Estimates, from a fitted model

Columns: ML-estimated lattice constant c [ångströms]; ML-estimated volume modulus [GPa]; ML-estimated formation enthalpy [eV/atom]
InGaCu4O7 (indium gallium copper oxide) (P63/mmc) is 15.07 151 -1.28
La3Nb2O6 (lanthanum niobium oxide) (I4/mmm) is 17.06 142 -3.17
N2PbTa (R-3m) is 16.42 151 -0.66
Co3Sn2S1.43Se0.57 (R-3m) is 15.03 105 -0.35
Tb2Pd0.18Ni0.72Si2.94 (terbium palladium nickel silicide) (P6/mmm) is 5.10 102 -0.89
Ca9Rh8O24 (R-3c) is 11.48 171 -2.00
Sn2S17 (tin sulfide) (R-3m) is 10.45 14.4 -0.16
Ag3C6CsK2N6 (P-31m) is 8.83 16.0 0.03
NiWC2 (P63/mmc) is 9.16 295 -0.03
Bi3Co29Ge4B10 (P4/nmm) is 6.70 196 -0.17
Zn1.66Ga0.34 (P4/mmm) is 7.13 72 -0.04
Fe2MoO6 (P42/mnm) is 8.36 199 -1.79
KPPd (P63/mmc) is 9.27 39.2 -0.54
SPt3O (P-62m) is 5.56 179 -0.21
Li3Ca0.67Sr0.33MnN3 (R-3) is 10.82 79 -0.76
Ba2As3Pb3ClO12 (P63/m) is 8.74 53 -1.91
Li0.5GdAg1.5Ge2 (lithium gadolinium silver germanide) (I4/mmm) is 11.21 78 -0.49
Co3Sn0.35In1.65S2 (cobalt tin indium sulfide) (R-3m) is 15.83 106 -0.39
Mn0.39Co0.61Sb2O4 (P42/mbc) is 6.50 52 -1.51
Tb3BaGaS7 (terbium barium gallium sulfide) (P63) is 7.91 66 -2.09
KOs2Si2 (potassium osmium silicide) (I4/mmm) is 10.94 68 -0.21
KAlSe2O6 (I-42d) is 11.24 37.3 -1.82
BaMg2H8Ir (P42/mmc) is 9.00 47.3 -0.48
Y5N4 (yttrium nitride) (R-3m) is 36.21 137 -1.71